Surrogate-model predictions

wurtzite ZnO, vacancy-assisted Mo on Zn sites (with V_Zn) in the 0 charge state by ML-predicted r2SCAN → migration barrier 1.91 eV